Surrogate-model predictions

the HoTl(100)/RbF(100) interface was studied in ML-estimated r²SCAN+rVV10 (remark: this method failed a lab check: work of separation), where its work of separation per unit area equals 0.63 J m-2.
Within ML-estimated r²SCAN+rVV10, the TmTl(100)/Pd3S(001) interface is found to have a work of separation per unit area of 4.08 J m-2.
the Y6WO12(10-11)/Rb2PtS2(011) interface was studied in ML-estimated r²SCAN+rVV10, where its work of separation per unit area equals 1.04 J m-2.
Within ML-estimated r²SCAN+rVV10, P63/mmc Ti2GaN(0001) on I4/mcm CoSn2(101) is found to have a work of separation per unit area of 3.71 J m-2.
the HfMo2(111)/PdSb2(111) interface was studied in ML-estimated r²SCAN+rVV10, where its work of separation per unit area equals 4.06 J m-2.
the Pb(110)/BaTe2(112) interface was studied in ML-estimated r²SCAN+rVV10 (remark: this method failed a lab check: work of separation), where its work of separation per unit area equals 0.57 J m-2.
Within ML-estimated r²SCAN+rVV10, the In(001)/Au(110) interface is found to have a work of separation per unit area of 2.14 J m-2.
Within ML-estimated r²SCAN+rVV10, the Ti3InN(111)/Hf(0001) interface is found to have a work of separation per unit area of 4.12 J m-2.
the OsP2(101)/AgBr(100) interface was studied in ML-estimated r²SCAN+rVV10, where its work of separation per unit area equals 0.97 J m-2.
YOF(0001) covered by Li(110) was studied in ML-estimated r²SCAN+rVV10 (remark: this method failed a lab check: a work of adhesion's change between two substrates), where its interface separation energy equals 0.69 J m-2.
Within ML-estimated r²SCAN+rVV10, the BaSe3(100)/Mg2Sn(111) interface is found to have a work of separation per unit area of 1.21 J m-2.
Fd-3m LaPt2(111) on Fm-3m Rh(111) was studied in ML-estimated r²SCAN+rVV10, where its work of separation per unit area equals 3.83 J m-2.
Ce(001) on HfSi(111) (FeB structure) was studied in ML-estimated r²SCAN+rVV10 (remark: this method has passed no lab check, and failed one on pairs that react), where its interface separation energy equals 2.68 J m-2.
Within ML-estimated r²SCAN+rVV10, the Ra(110)/LaNi2(111) interface is found to have a work of separation per unit area of 1.05 J m-2.
the TaTe4(100)/SiO2(100) (P41212) interface was studied in ML-estimated r²SCAN+rVV10 (remark: this method failed a lab check: work of separation), where its work of separation per unit area equals 1.04 J m-2.
Within ML-estimated r²SCAN+rVV10, the LaSb5O12(10-14)/AlGaAs2(100) [zincblende (110)] interface is found to have a work of separation per unit area of 1.63 J m-2.